Learned estimates of DFT results for materials that may not exist (not calculations):

Calculations on C3O4 (P4_2/mbc) with ML-r2SCAN shifted to the HSE06 gap yield an estimated absorption edge offset above Eg of 0.193 eV.
With ML-r2SCAN+rVV10 shifted to the HSE06 gap, we obtain for CaMgGeS4 (I-4m2) an estimated absorption edge offset above Eg of 0.499 eV.
With ML-r2SCAN+U shifted to the HSE06 gap, we obtain for CrMoF7 (P2_1/c) an estimated absorption edge offset above Eg of 0.143 eV.
With ML-r2SCAN shifted to the HSE06 gap, we obtain for Sb2As2Se3O3 (P1) an estimated absorption edge offset above Eg of 0.257 eV.
With ML-r2SCAN shifted to the HSE06 gap, we obtain for SrBi2Te4 (Pnma) an estimated absorption edge offset above Eg of 0.229 eV.
Calculations on Ba2ZrInBr10 (P2_1/c) with ML-r2SCAN+rVV10 shifted to the HSE06 gap yield an estimated absorption edge offset above Eg of 0.050 eV.
With ML-r2SCAN+rVV10 shifted to the HSE06 gap, we obtain for CsNaCdF4 (P63cm) an estimated absorption edge offset above Eg of 0.814 eV.
With ML-r2SCAN shifted to the HSE06 gap, we obtain for Nb2Rh2GaP (I-42d) an estimated absorption edge offset above Eg of 0.322 eV.
Calculations on Ni5SiO4(AlO3)2 (Pmc2_1) with ML-r2SCAN+U shifted to the HSE06 gap yield an estimated absorption edge offset above Eg of 0.652 eV.
With ML-r2SCAN+U shifted to the HSE06 gap, we obtain for FeTi2F11 (Ibam) an estimated absorption edge offset above Eg of 0.146 eV.
With ML-r2SCAN+rVV10 shifted to the HSE06 gap, we obtain for C10H11I2CuNO5S (P-1) an estimated absorption edge offset above Eg of 0.206 eV.
Calculations on Na4CrO5 (C2/c) with ML-r2SCAN shifted to the HSE06 gap yield an estimated absorption edge offset above Eg of 0.042 eV.
Calculations on CsNa2NbSe4 (I-42m) with ML-r2SCAN+rVV10 shifted to the HSE06 gap yield an estimated absorption edge offset above Eg of 0.092 eV.
Calculations on VCr3P2O12 (Pm) with ML-r2SCAN+rVV10 shifted to the HSE06 gap yield an estimated absorption edge offset above Eg of 0.107 eV.
Calculations on ordered Mg0.25Cd0.25Zn0.5S (I-4) with ML-r2SCAN shifted to the HSE06 gap yield an estimated absorption edge offset above Eg of 0.030 eV.
With ML-r2SCAN+rVV10 shifted to the HSE06 gap, we obtain for Ag2BeSnTe3S (R3) an estimated absorption edge offset above Eg of 0.123 eV.
Calculations on Cs4CeY3Se8 (R-3m) with ML-r2SCAN+rVV10 shifted to the HSE06 gap yield an estimated absorption edge offset above Eg of 0.792 eV.
Calculations on RbNaOsCl6 (P1) with ML-r2SCAN+rVV10 shifted to the HSE06 gap yield an estimated absorption edge offset above Eg of 0.064 eV.
With ML-r2SCAN+rVV10 shifted to the HSE06 gap, we obtain for Y3In3HfSe8 (R-3m) an estimated absorption edge offset above Eg of 1.119 eV.
Calculations on Sr2CaHfZr2O9 (I-4) with ML-r2SCAN shifted to the HSE06 gap yield an estimated absorption edge offset above Eg of 0.215 eV.
With ML-r2SCAN shifted to the HSE06 gap, we obtain for SrIn6CuMo2P2O19 (C2) an estimated absorption edge offset above Eg of 0.143 eV.
Calculations on Cs15Na7SnB7Sb15 (Cmce) with ML-r2SCAN+rVV10 shifted to the HSE06 gap yield an estimated absorption edge offset above Eg of 0.168 eV.
Calculations on GeNb2O6 (Pbcn) with ML-r2SCAN+U shifted to the HSE06 gap yield an estimated absorption edge offset above Eg of 0.101 eV.
Calculations on Ca6LaTa3Bi2O18 (Cm) with ML-r2SCAN shifted to the HSE06 gap yield an estimated absorption edge offset above Eg of 0.295 eV.
With ML-r2SCAN+U shifted to the HSE06 gap, we obtain for Fe5Bi(PO4)6 (P1) an estimated absorption edge offset above Eg of 0.171 eV.
With ML-r2SCAN+rVV10 shifted to the HSE06 gap, we obtain for CsCaCrCl6 (P312) an estimated absorption edge offset above Eg of 0.059 eV.
Calculations on Cu16CoMo7O32 (P1) with ML-r2SCAN shifted to the HSE06 gap yield an estimated absorption edge offset above Eg of 0.077 eV.
With ML-r2SCAN shifted to the HSE06 gap, we obtain for CsRuO3 (R-3) an estimated absorption edge offset above Eg of 0.061 eV.
Calculations on Ca5Zr6Sn4Te5O40 (Cmc21) with ML-r2SCAN shifted to the HSE06 gap yield an estimated absorption edge offset above Eg of 0.605 eV.
Calculations on Cs3ReO5 (P3m1) with ML-r2SCAN shifted to the HSE06 gap yield an estimated absorption edge offset above Eg of 0.072 eV.
With ML-r2SCAN shifted to the HSE06 gap, we obtain for FrSbClF3 (P-3m1) an estimated absorption edge offset above Eg of 0.120 eV.
With ML-r2SCAN shifted to the HSE06 gap, we obtain for In2HfO5 (Cmcm) an estimated absorption edge offset above Eg of 0.557 eV.